Estimates, from a fitted model

# ML-estimated band gap energy [electron volts]; ML-estimated Young's modulus [GPa]
Bi3Cu2TaS2O15, 2.59, 82
Nd4TiTe4O4, 0.24, 73
KGeSb, 0.67, 38.5
AgTbTe2, 1.15, 56
BiAlSe3, 1.11, 40.1
AsHgRbS3, 2.32, 27.1
AuTaO4 (space group P42/mnm, no. 136), 2.33, 146
S2Cu3B0.9Si0.1, 2.12, 95
MnCe2PbS5, 1.34, 75
KAg4PS4 (space group P21), 2.40, 32.6
MnAsSe, 1.26, 68
NdAg2Cs3Se11, 1.52, 28.0
FeSeO3, 2.61, 85
InSb2SeS3Cl (space group C2/m, no. 12), 1.71, 39.6
BaCs2P2S6, 4.11, 22.8
SrHg0.7Be0.3H4O4, 3.87, 48.6